Surrogate-model predictions

* Im-3m Ta(100) on P4/mbm V3B2(100): ML-estimated r2SCAN+rVV10 work of separation per unit area 5.26 J m-2
* RbLaS2 (10-14) on TlAgTe (101): ML-estimated r2SCAN+rVV10 work of separation per unit area 0.48 J m-2
* Nb3Te4 (10-10) on NaN3 (01-12): ML-estimated r2SCAN+rVV10 (remark: this method failed a lab check: work of separation) work of separation per unit area 0.71 J m-2
* HfMo2 (100) on K2Se3 (010): ML-estimated r2SCAN+rVV10 (remark: this method failed a lab check: work of separation) work of separation per unit area 3.35 J m-2